ML-DFT (r2SCAN) gives Sr2P12OsAu4 [P21/c] (at 300 K) a κL (isotopically pure) of 1.54 W/m·K. ML-r²SCAN+U gives a (101̄1)-oriented AlCrAs₂O₆ surface [No. 148] (from the bulk band edges) an E_vac − E_VBM of 6.24 eV. ML-r²SCAN+rVV10 predicts that Fm-3m PbS(110) on R-3c Al2O3(0001) (remark: this method failed a lab check) has a W_sep of 1.01 J/m2. ML-r²SCAN+rVV10 gives RbFr₂As [No. 194] an E_form of -0.42 eV atom⁻¹. ML-DFT (r2SCAN) gives a (130)-oriented Ca₉Sb₂Te₂Se₄ surface [No. 63] an E_vac − E_VBM of 3.81 eV. ML-DFT (r2SCAN) gives Ti₂Ga deposited on AlGaAs₂(110) an energy per unit interface area of 0.61 J/m2. ML-DFT (r2SCAN) gives Nb in Al at 500 K a free energy of grain boundary segregation of -0.38 eV. ML-DFT (r2SCAN) gives KCsBeF4 [P63] a modulus of elasticity in shear of 13.6 GPa. ML-r²SCAN+rVV10 gives Nd₃PS₃ [No. 161] (300 K) a κL (isotopically pure) of 2.04 W/m·K. ML-r²SCAN+U+rVV10 predicts that CuGa₃V₃NaO₁₂ [No. 2] has an estimated bandgap of 0.92 eV. ML-HSE06 + spin-orbit coupling gives the Ga₀.₉₃₇₅In₀.₀₆₂₅N–Ga₀.₈₁₂₅In₀.₁₈₇₅N heterointerface on AlN(0001) (remark: this method failed a lab check) a CBO (In₀.₁₈₇₅Ga₀.₈₁₂₅N − In₀.₀₆₂₅Ga₀.₉₃₇₅N) of -0.38 eV. ML-r²SCAN on a learned potential's paths predicts that Sr migration by the interstitial mechanism in SrTiO3 [P4mm] (charge: 2, path: the easiest) has an E_mig of 0.84 eV. ML-DFT (r2SCAN) predicts that CsSc3Os2Sn [I4/mmm] has a K0 of 39.3 GPa. ML-hybrid DFT (HSE06) predicts that Ni₂BaAs₂ [No. 62] has an estimated bandgap of 0.00 eV. ML-DFT (r2SCAN) gives a (001)-oriented RuFeGe₃ surface [No. 116] a surface energy γ of 1.62 J/m2. ML-r²SCAN+U and HSE06 predicts that Zn₂GaF₆ [No. 102] has a high-frequency relative permittivity of 2.39. ML-DFT (r2SCAN) gives Re₈Cd₁₀Y₄NdTb [No. 111] a modulus of elasticity in shear of 45.7 GPa. ML-r²SCANh predicts that Al₁₅InC₈S₈ [No. 5] has an estimated bandgap of 2.67 eV. ML-DFT (r2SCAN) predicts that Mg2CuZn6Al [R-3m] has a Drude plasma energy ħΩ_p of 5.90 eV. ML-DFT (r2SCAN) gives Sn₂ThGeO₈ [No. 121] a modulus of elasticity in shear of 60 GPa. ML-r²SCAN+rVV10 predicts that NiAl(110) bonded to Ta-terminated Ta₂B(001) (CuAl2 type) (remark: this method failed a lab check) has a W_sep of 4.18 J/m2. ML-r²SCAN+rVV10 predicts that a-HfAlYON (25.8 at.% Hf, 6.3 at.% Al, 5.2 at.% Y, 50.1 at.% O and 12.5 at.% N) (remark: a learned potential made the glass) has a formation energy per atom (E_form) of -3.24 eV atom⁻¹. ML-DFT (r2SCAN) gives MoYb₃P₃ [No. 176] an E_form of -1.14 eV atom⁻¹. ML-DFT (r2SCAN) gives a (102)-oriented Co₄YGe₆ surface [No. 121] an E_vac − EF of 4.29 eV. ML-hybrid DFT (HSE06) gives the point defect Liᵢ in ZnF₂ [No. 136] (remark: further charges may be stable) a transition level ε(+/0) measured from the VBM of 6.13 eV. ML-r²SCAN+rVV10 predicts that a-La-N (11 at.% N, balance La, density 2.263 g/cm³) (remark: a learned potential made the glass) has a tensile modulus of 37.3 GPa. ML-DFT (r2SCAN) predicts that CdSiO3 [P21] has an E_form of -2.34 eV atom⁻¹. ML-DFT (r2SCAN) predicts that MgTl on amorphous HfO2 (remark: a learned potential made the glass; this method failed a lab check) has a Φm,eff of 3.34 eV. ML-HSE06+D3 gives Al₂Zn₃LiCsTe₇ [No. 17] an estimated bandgap of 2.30 eV. ML-r²SCAN+rVV10 with HSE06 band edges gives P63/mmc PtSb(10-10) on R-3c Fe2O3(10-11) (remark: this method failed a lab check) a φBn of 1.24 eV. ML-r²SCAN+U predicts that SnTiTl₄O₆ [No. 14] has a modulus of elasticity in shear of 15.0 GPa. ML-DFT (PBEsol) predicts that the (121) surface of Zr5N4 [I4/m] has an E_vac − EF of 2.82 eV.